Approximate values from a learned model for materials that may not exist (not calculations)

Na₂O(110) with an Al(111) overlayer / ML-r2SCAN+rVV10 (remark: this method failed a lab check) / interfacial cleavage energy: 1.30 J/m2
Os(0001) on PbF2(111) (fluorite structure) / ML-r2SCAN+rVV10 (remark: this method failed a lab check) / interfacial cleavage energy: 0.90 J/m2
KBr(110) with a Cu(111) overlayer / ML-r2SCAN+rVV10 (remark: this method failed a lab check) / interfacial cleavage energy: 0.47 J/m2
PtCoO₂(112̄0) with a V(110) overlayer / ML-r2SCAN+rVV10 (remark: this method failed a lab check) / interfacial cleavage energy: 4.83 J/m2
ReB₂(112̄0) with a Rh(001) overlayer / ML-r2SCAN+rVV10 (remark: this method failed a lab check) / interfacial cleavage energy: 5.65 J/m2
ZrO2-ended BaZrO₃(001) with a Mg(0001) overlayer / ML-r2SCAN+rVV10 (remark: this method failed a lab check) / interfacial cleavage energy: 0.81 J/m2
N-ended MoN(112̄0) with an Al₃Sc(111) overlayer / ML-r2SCAN+rVV10 (remark: this method failed a lab check) / interfacial cleavage energy: 2.36 J/m2
TaN-ended Ta₂N(1̄21̄1) with a Nb(110) overlayer / ML-r2SCAN+rVV10 (remark: this method failed a lab check) / interfacial cleavage energy: 4.29 J/m2
CoAl(110) on MoO2(−101) (tugarinovite structure) / ML-r2SCAN+rVV10 (remark: this method failed a lab check) / interfacial cleavage energy: 1.92 J/m2
LiCl(001) with an Ag(111) overlayer / ML-r2SCAN+rVV10 (remark: this method failed a lab check) / interfacial cleavage energy: 0.36 J/m2
V₂C(110) with a Sr(111) overlayer / ML-r2SCAN+rVV10 (remark: this method failed a lab check) / interfacial cleavage energy: 1.98 J/m2
BaWO₄(001) with a Pd(111) overlayer / ML-r2SCAN+rVV10 (remark: this method failed a lab check) / interfacial cleavage energy: 0.74 J/m2